SiGe (81.25% Ge)/SiGe (18.75% Ge) heterostructure, coherently strained to (001)-oriented Si0.5Sn0.5
functional: ML-HSE06+SOC
remark: this method failed a lab check
valence band discontinuity ΔEv (positive if higher in Si0.1875Ge0.8125): 0.3 eV

GaAsSb (68.75% Sb)/In0.1875Al0.6875Ga0.125As heterostructure, coherently strained to (001)-oriented InP
functional: ML-HSE06+SOC
remark: this method failed a lab check
conduction band discontinuity ΔEc (positive if higher in In0.1875Al0.6875Ga0.125As): 0.2 eV

amorphous Co44Fe36Zr11Si9
functional: ML-r2SCAN
remark: a learned potential made the glass
formation energy relative to the pure elements: -0.1 eV per atom

amorphous As13Si14S47Te26
functional: ML-r²SCAN+D3
remark: a learned potential made the glass
predicted electronic gap not counting tail states: 1.6 eV

Ho5Ga2Sn9 in Immm
functional: ML-r2SCAN
ρ(300 K): 35 μΩ cm

Ir(001)/CaF2(111)
functional: ML-r²SCAN+rVV10
remark: this method failed a lab check
interfacial work of separation: 0.5 J/m²

LaZn on Si(111)
functional: ML-r²SCAN with HSE06 band edges
remark: this method failed a lab check
barrier height ΦBn: 0.3 eV

a-Si0.17As0.27Se0.56
functional: ML-r²SCAN with HSE06's shift
remark: a learned potential made the glass; this method failed a lab check
predicted Tauc band gap: 1.9 eV

K3MnCo2O6(OH)4 in P2
functional: ML-r2SCAN
predicted VBM–CBM gap: 0.6 eV

TiGe2 bilayer
functional: ML-r²SCAN+rVV10
remark: this method failed a lab check
work of adhesion: 0.42 J/m²

Sc4Mn3FeS12 in Pc
functional: ML-r2SCAN
remark: without LO-TO splitting
highest Γ-point phonon frequency: 366 cm⁻¹

Ac3LaSn4O14 in Fd-3m
functional: ML-HSEsol
predicted VBM–CBM gap: 4.1 eV